Approximate values from a learned model for possibly hypothetical materials.

NaDyTe2 in R-3m, interstitial H
functional: an ML model of the study of a defect (r2SCAN+rVV10, against HSE06's band edges)
remark: further charges may be stable
mid-gap defect formation energy in the most favourable chemical-potential limit: 1.89 eV

Li3NbSe2O2 in Cmm2, silver in an interstitial position (Ag_i), optimal growth conditions for forming the defect
functional: ML-r2SCAN+rVV10 with HSE06 band edges
remark: further charges may be stable
formation energy for E_F in the middle of the band gap: 1.07 eV

YCdInS4 in Imma, sulfur monovacancy (V_S), optimal growth conditions for forming the defect
functional: ML-r2SCAN+rVV10 with HSE06 band edges
remark: further charges may be stable
formation energy for E_F in the middle of the band gap: 0.49 eV

Zn(N3)2 in P21/c, Rh on Zn's site
functional: an ML model of the study of a defect (r2SCAN+rVV10, against HSE06's band edges)
remark: further charges may be stable
mid-gap defect formation energy in the most favourable chemical-potential limit: 1.80 eV

CdSe (cadmium(II) selenide) in F-43m, antimony substituting for selenium (Sb_Se), optimal growth conditions for forming the defect
functional: ML-r2SCAN+rVV10 with HSE06 band edges
remark: further charges may be stable
formation energy for E_F in the middle of the band gap: 1.17 eV

Cu2SiS3 in Imm2, hydrogen in an interstitial position (H_i)
functional: an ML model of the study of a defect (r2SCAN, against HSE06's band edges)
remark: further charges may be stable
mid-gap defect formation energy in the most favourable chemical-potential limit: 1.75 eV

YTa3N6 in P21/m, magnesium in an interstitial position (Mg_i)
functional: an ML model of the study of a defect (r2SCAN, against HSE06's band edges)
remark: further charges may be stable
mid-gap defect formation energy in the most favourable chemical-potential limit: 1.69 eV

Sr2Ga2Te5 in Pna21, Se on Te's site
functional: an ML model of the study of a defect (r2SCAN+rVV10, against HSE06's band edges)
remark: further charges may be stable
mid-gap defect formation energy in the most favourable chemical-potential limit: 0.13 eV

Mg2LaSbO6 in R-3, antimony antisite on the lanthanum site (Sb_La), optimal growth conditions for forming the defect
functional: ML-r2SCAN with HSE06 band edges
remark: further charges may be stable
formation energy for E_F in the middle of the band gap: 1.15 eV

ScTaO4 in P2/c, Au on O's site
functional: an ML model of the study of a defect (r2SCAN, against HSE06's band edges)
remark: further charges may be stable
mid-gap defect formation energy in the most favourable chemical-potential limit: 3.69 eV

LiCd2InS4 in I-42m, sulfur monovacancy (V_S), optimal growth conditions for forming the defect
functional: ML-r2SCAN+rVV10 with HSE06 band edges
remark: further charges may be stable
formation energy for E_F in the middle of the band gap: 1.46 eV

BN (boron nitride) in P63/mmc, carbon substituting for nitrogen (C_N), optimal growth conditions for forming the defect
functional: ML-r2SCAN+rVV10 with HSE06 band edges
remark: further charges may be stable
formation energy for E_F in the middle of the band gap: 1.60 eV